Machine-learning estimates, not calculations

diamond (C), Ge_C-V_C complex by ML-HSE06 => binding energy (positive if they attract) (Fermi level at mid-gap) 6.71 eV
m-HfO2, C substituting for O next to the vanadium interstitial by ML-estimated HSE06 (remark: shallow levels aren't counted) => (+/0) thermodynamic transition level above the valence band edge 3.38 eV
ZrSiO4 in I41/amd, interstitial Ta diffusion, zircon-type, charge +5 by ML-HSE06 => migration barrier 1.13 eV
bulk 2H-MoS2, O_S substitutional defect directly beside substitutional Ga on the Mo site by ML-predicted HSE06 => binding energy for E_F pinned at mid-gap 0.25 eV
hexagonal GaN, single Ga vacancy next to Si on the N sublattice by ML-HSE06 => energy released by the reaction Si_N(-1) + v_Ga(-2) → Si_N–v_Ga(-3) 1.31 eV
α-Al2O3 in R-3c, nearest-neighbor pair of zinc on the aluminum site and sulfur replacing an oxygen atom by ML-estimated HSE06 => binding energy (positive if they attract) (S_O(+1) + Zn_Al(-1) → S_O–Zn_Al(0)) 1.06 eV
Hf0.5Zr0.5O2 in hafnia's polar orthorhombic form, with Hf and Zr in alternate (001) planes, Ge on Hf's site next to interstitial O by ML-predicted HSE06 => energy lowering upon pairing, Ge_Hf(0) + O_i(+2) → Ge_Hf–O_i(+2) 0.72 eV
monoclinic ZrO2, interstitial C paired with Mg occupying one Zr site at nearest-neighbour distance by surrogate HSE06 (remark: shallow levels aren't counted) => transition level above valence band (-1/-2) 3.7 eV
α-quartz SiO2, V_O-F_i pair by estimated HSE06 (remark: shallow levels aren't counted) => position of the +1/-1 level above the VBM 4.61 eV
4H-SiC, Li_i interstitial beside interstitial hydrogen by estimated HSE06 (remark: shallow levels aren't counted) => +2/0 thermodynamic level below the CBM 1.92 eV
rock-salt MgO, In at a site normally held by Mg and a single Ti atom replacing Mg on neighbouring sites by estimated HSE06 => binding energy (attraction positive) for In_Mg(0) + Ti_Mg(0) + e⁻ → In_Mg–Ti_Mg(-1) 0.32 eV
β-Ga2O3, -1 state of B atom at an interstitial site by ML-predicted r2SCAN => migration enthalpy 1.62 eV